Machine-learning estimates, not calculations

[estimated r2SCAN+rVV10] sodium(110)/VSi-terminated A15-structured trivanadium silicide (001) (remark: this method has passed no lab check, and failed one on pairs that react): work of separation = 1.34 J/m²
[estimated r2SCAN+rVV10] P6/mmm BaAg5(11-21) on P6/mmm YGa2(10-11): work of separation = 1.77 J/m²
[estimated r2SCAN+rVV10] P6/mmm aluminum diboride (10-12) on F-43m ZrCoBi(100) (remark: this method failed a lab check: work of separation): work of separation = 2.92 J/m²
[estimated r2SCAN+rVV10] C2/m CuAl(001) on F-43m cadmium selenide (100) (remark: this method failed a lab check: work of separation): work of separation = 1.21 J/m²
[estimated r2SCAN+rVV10] Pnma Pt3Ge2(001) on I4/mmm diplatinum silicide (100): work of separation = 2.34 J/m²
[estimated r2SCAN+rVV10] Pnma platinum monogermanide (011) on R-3m RbDyO2(0001) (remark: this method failed a lab check: work of separation): work of separation = 0.56 J/m²
[estimated r2SCAN+rVV10] Im-3m tungsten(111) on Cmmm Nb5B6(010): work of separation = 4.81 J/m²
[estimated r2SCAN+rVV10] I-42m V3S(110) on P63/mmc Er(10-11): work of separation = 2.62 J/m²
[estimated r2SCAN+rVV10] Fm-3m lanthanum dihydride (111) on I41/amd thorium tetrachloride (101) (remark: this method failed a lab check: work of separation): work of separation = 0.64 J/m²
[estimated r2SCAN+rVV10] P4/mbm Mo3B2(100) on Pm-3m HoMg(110): work of separation = 3.56 J/m²
[estimated r2SCAN+rVV10] Fm-3m potassium hydride (100) on Fm-3m lithium fluoride (100): work of separation = 0.22 J/m²
[estimated r2SCAN+rVV10] F-43m TaRuSb(110) on R-3m copper indium oxide (01-12): work of separation = 2.2 J/m²
[estimated r2SCAN+rVV10] Fddd TiSi2(001) on Pm-3m FeNi3(100): work of separation = 5.17 J/m²
[estimated r2SCAN+rVV10] P-4m2 AlInAs2(112) [zincblende (110)] on Cmc21 barium zinc fluoride (010): work of separation = 0.79 J/m²
[estimated r2SCAN+rVV10] Fm-3m Co2MnSn(100) on Fm-3m zirconium carbide (100): work of separation = 3.49 J/m²
[estimated r2SCAN+rVV10] Fd-3m C(100) on Pm-3m CsCl(100): work of separation = 0.59 J/m²
[estimated r2SCAN+rVV10] I41/a hafnium germanate (001) on P2/c zinc tungstate (010): work of separation = 1.37 J/m²
[estimated r2SCAN+rVV10] Al(111) on Ti5Si3(10−10) (Mn5Si3 structure) (remark: this method has passed no lab check, and failed one on pairs that react): work of separation = 2.81 J/m²
[estimated r2SCAN+rVV10] P42/n Zr3Si(100) on Pm-3m NdZn(110): work of separation = 2.66 J/m²
[estimated r2SCAN+rVV10] Fd-3m YRh2(111) on I-42m V3S(101): work of separation = 3.01 J/m²
[estimated r2SCAN+rVV10] I41/a barium molybdate (101) on R-3m KPrO2(0001): work of separation = 0.74 J/m²
[estimated r2SCAN+rVV10] Pm-3m VTc(111) on R3m KBrO3(11-20) (remark: this method failed a lab check: work of separation): work of separation = 5.33 J/m²
[estimated r2SCAN+rVV10] Cmcm Pd3S(001) on R-3c indium fluoride (10-14) (remark: this method failed a lab check: work of separation): work of separation = 1.15 J/m²
[estimated r2SCAN+rVV10] P4/mmm NbIr(110) on Cmcm YGe3(021): work of separation = 3.6 J/m²